formula, space group, case, theory, result
Cu₅RuZr₆, Cmmm, (100) surface plane, ML-DFT-r2SCAN, E_vac − EF 3.99 eV
face-centered cubic Rh, -, dilute-limit Pt incorporation, ML-DFT-r2SCAN, heat of solution ΔH_sol from the pure element -0.08 eV